Surrogate-model predictions

* rock-salt MgO, migration of the P(Mg)–v(Mg) pair, q = -1: ML-estimated HSE06 migration barrier 2.72 eV
* zinc-blende CdTe, Ta(i) diffusion, q = +3: ML-r²SCAN migration barrier 1.31 eV
* fluorite-type NiSi2, migration of the Se(Ni)–v(Ni) pair: surrogate r²SCAN migration barrier 3.03 eV
* rutile TiO2, As(i) diffusion, q = +1: estimated HSE06 migration barrier 0.74 eV